Machine-learning estimates, not calculations

NiSi₂ (110) [Fm3̄m] deposited on ScPd₃ (111) [Pm3̄m] by ML-estimated r2SCAN+rVV10 → ideal work of separation (W_sep) 3.36 J m⁻²
Ti₃AlC₂ (0001) [P6₃/mmc] deposited on TaSb₂ (101̄) [C2/m] by ML-estimated r2SCAN+rVV10 → ideal work of separation (W_sep) 2.7 J m⁻²
interface between Pd (001) and Ti₂N (110) by ML-estimated r2SCAN+rVV10 (remark: this method has passed no lab check, and failed one on pairs that react) → separation work 4.49 J m⁻²
RuAl₂ (001) [Fddd] deposited on Ba₂NF (101̄4) [R3̄m] by ML-estimated r2SCAN+rVV10 → ideal work of separation (W_sep) 1.34 J m⁻²
NdCd (100) [Pm3̄m] deposited on LiCl (100) [Fm3̄m] by ML-estimated r2SCAN+rVV10 (remark: this method failed a lab check: work of separation) → ideal work of separation (W_sep) 0.51 J m⁻²
Fm-3m LaS(100) on F-43m GaSb(100) by ML-estimated r2SCAN+rVV10 (remark: this method failed a lab check: work of separation) → ideal work of separation (W_sep) 1.5 J m⁻²
Lu₂Ti₂O₇ (100) [Fd3̄m] deposited on CdS (112̄0) [P6₃mc] by ML-estimated r2SCAN+rVV10 → ideal work of separation (W_sep) 0.76 J m⁻²
interface between La (111) and IrSi (011) by ML-estimated r2SCAN+rVV10 (remark: this method has passed no lab check, and failed one on pairs that react) → separation work 3.44 J m⁻²
Ni₂Si (100) [Pnma] deposited on FePt (001) [P4/mmm] by ML-estimated r2SCAN+rVV10 → ideal work of separation (W_sep) 4.5 J m⁻²
RbN₃ (001) [I4/mcm] deposited on Ba₂ZnN₂ (001) [I4/mmm] by ML-estimated r2SCAN+rVV10 → ideal work of separation (W_sep) 0.51 J m⁻²
NiO (100) [Fm3̄m] deposited on SiC (100) [F4̄3m] by ML-estimated r2SCAN+rVV10 → ideal work of separation (W_sep) 2.23 J m⁻²
Na₃OCl (110) [Pm3̄m] deposited on GeSe (001) [Pnma] by ML-estimated r2SCAN+rVV10 → ideal work of separation (W_sep) 0.75 J m⁻²
MgPSe₃ (0001) [R3̄] deposited on CaSc₂O₄ (100) [Pnma] by ML-estimated r2SCAN+rVV10 → ideal work of separation (W_sep) 0.38 J m⁻²
P63/mmc Mg(10-11) on P-6m2 WC(10-11) by ML-estimated r2SCAN+rVV10 → ideal work of separation (W_sep) 2.52 J m⁻²
CoGa₃ (001) [P4₂/mnm] deposited on InP (100) [F4̄3m] by ML-estimated r2SCAN+rVV10 (remark: this method failed a lab check: work of separation) → ideal work of separation (W_sep) 2.64 J m⁻²
Cr (100) [Im3̄m] deposited on Si (110) [Fd3̄m] by ML-estimated r2SCAN+rVV10 (remark: this method failed a lab check: work of separation) → ideal work of separation (W_sep) 3.14 J m⁻²